Estimated by a model fitted to DFT

1. SiC (111)A [F4̄3m] deposited on Ba₄Ta₂O₉ (0001): estimated r²SCAN+rVV10 work of separation 0.76 J/m²
2. LaGaO₃ (100) deposited on LaTaO₄ (001): estimated r²SCAN+rVV10 work of separation 1.74 J/m²